# Neural-network predictions (not calculations)

Compound  Symmetry  Case  Method  Remark  Result
film of rubidium hydride (100) on aluminum antimonide (110)  -  -  ML-r2SCAN+rVV10 with HSE06 band edges  -  valence-band edge of the film above that of the substrate -0.49 eV
amorphous Sb58Se17Te25  -  -  ML-r2SCAN+rVV10  a learned potential made the glass  formation energy E$_f$ 0.00 eV atom⁻¹
interface of LaGa$_x$Sc$_{1-x}$O$_3$ (x = 0.25) with La$_x$Y$_{1-x}$LuO$_3$ (x = 0.5), coherently strained to (001)-oriented BiInO$_3$  -  -  an ML model of a dielectric-dependent hybrid+SOC  this method failed a lab check  valence-band edge of the first layer above that of the second layer -0.33 eV
amorphous SiO$_2$–HfO$_2$ dielectric stack incorporating a layer of Tb–Zr–O with cation fractions of 75% Tb and 25% Zr  -  -  ML-r2SCAN  a learned potential made the glass; this method failed a lab check; the HfO2 is largely crystalline  Vth change -0.332 V
BaB$_2$Se$_4$  Cccm  K on the Ba site  ML-r2SCAN+rVV10 with HSE06 band edges  further charges may be stable  acceptor ionization energy (0/-) 0.32 eV
CaONi$_4$  F$\bar{4}$3m  -  ML-r2SCAN  -  heat of formation -0.53 eV atom⁻¹
P21/c XeF3(10-1) on Fm-3m TbN(100), fit 2  -  -  ML-r2SCAN+rVV10 with HSE06 band edges  4f levels left out  valence-band edge of the film above that of the substrate -2.14 eV
Ce$_2$Bi$_2$Te$_3$S$_3$  P2$_1$/m  -  ML-HSE06  -  effective mass of electrons 0.81 m0
interface of β-AlIn$_x$Ga$_{1-x}$O$_3$ (x = 0.5) with β-Al$_x$In$_{1-x}$GaO$_3$ (x = 0.5), coherently strained to (010)-oriented β-Al$_{0.5}$In$_{0.5}$GaO$_3$  -  -  an ML model of a dielectric-dependent hybrid+SOC  this method failed a lab check  conduction-band edge of the second layer above that of the first layer -0.14 eV
Nb$_3$BeN (011)  Cmcm  -  ML-r2SCAN  -  E$_{vac}$ − E$_F$ 3.99 eV
ScTi$_2$BN  P4/mmm  -  ML-r2SCAN  -  elastic shear modulus 132 GPa
a-AsSbTeSe (atomic ratio As:Sb:Te:Se = 13:23:44:20)  -  -  ML-r2SCAN+D3  a learned potential made the glass  predicted band gap E$_g$ excluding band-tail states 1.05 eV
TaB on InGaAs2(001)  -  -  ML-r2SCAN with HSE06 band edges  this method failed a lab check  electron injection barrier 0.02 eV
I$_2$GeO$_4$  Pbam  -  ML-r2SCAN+U  without LO-TO splitting  highest optical phonon frequency at Γ 716 1/cm
amorphous SiO$_2$–HfO$_2$ dielectric stack incorporating a layer of Ag–Gd–O with cation fractions of 75% Ag and 25% Gd  -  -  ML-r2SCAN  a learned potential made the glass; this method failed a lab check; the HfO2 is largely crystalline  Vth change -0.887 V
Rb4MgZnCu2F12  P3m1  -  ML-r2SCAN  -  predicted band gap 1.00 eV